Properties predicted by machine learning for possibly hypothetical materials (not first-principles results)

Formula	Space group	Functional	Optical refractive index
Bi2HgSe4	I-4	ML-r2SCAN and r2SCAN+rVV10	3.66
Ba2La2Mg2O12TiW	P-3m1	ML-r2SCAN, of the electrons alone, at long wavelengths	2.13
ClDyS	Pmmn	ML-r2SCAN and r2SCAN+rVV10	2.05
K3SbS4 (potassium tetrathioantimonate)	P-43n	ML-HSE06	1.89
TlCuFe2Se2S2	I-4m2	ML-HSE06	2.98
Ca15Pd(O2)16	I4/mmm	ML-r2SCANh, of the electrons alone, at long wavelengths	1.90
Ag3Mg2(PO4)3	P21	ML-r2SCAN	2.10
As2BaSr2	Ibam	ML-HSE06	2.70
K2O13Sn6	C2/m	ML-r2SCAN	1.81
Ge4O33Sc6Si8	C2	ML-r2SCAN, of the electrons alone, at long wavelengths	1.84
Ba3Ge8N8O8Sr	P1	ML-HSE06	1.91
BaMn2O4	I-4	ML-HSE06	2.04